SnCr3Br5 in No. 198
functional: ML-r²SCANh
ΔHf: -0.8 eV/atom

Ta12InBi3O36 in No. 8
functional: ML-DFT (r2SCAN)
average electron effective mass: 1.6 m_0

Ti2Cd2BaO7 in No. 44
functional: ML-DFT (r2SCAN)
high-frequency relative permittivity: 5.3

Ti3Rh5 on top of AlP (110)
functional: ML-DFT (r2SCAN)
γ_int: 0.7 J m⁻²

GaPb2BO6 in No. 4
functional: ML-DFT (r2SCAN)
effective mass of holes: 3 m_0

VAu2 on top of Ge (111)
functional: ML-r²SCAN with HSE06 band edges
remark: this method failed a lab check
n-type SBH: 0.6 eV

Rh2MnHf in No. 123
functional: ML-hybrid DFT (HSE06)
estimated E_gap: 0.0 eV

CuCaSF in No. 129, S-site Bi, in the growth that favours it most
functional: ML-r²SCAN with HSE06 band edges
remark: further charges may be stable
formation energy ΔEf with the Fermi level at the center of the bandgap: 3.2 eV

In0.625Al0.1875Ga0.1875As/Hg0.1875Cd0.8125S on InP(110)
functional: ML-HSE06 with spin–orbit coupling
remark: this method failed a lab check
valence band lineup (In0.625Al0.1875Ga0.1875As measured from Hg0.1875Cd0.8125S): 1.1 eV

crystalline Ag3Pd on amorphous Al2O3
functional: ML-DFT (r2SCAN)
remark: a learned potential made the glass
W_sep (unrelaxed): 0.6 J m⁻²

Cu2ZnGeSe4 (001) [I-42m] with a Pd (100) [Fm-3m] overlayer
functional: ML-r²SCAN+rVV10
remark: this method failed a lab check
W_sep: 1.9 J m⁻²

ZnCuZr2 in No. 123
functional: ML-DFT (r2SCAN)
plasma energy: 3.7 eV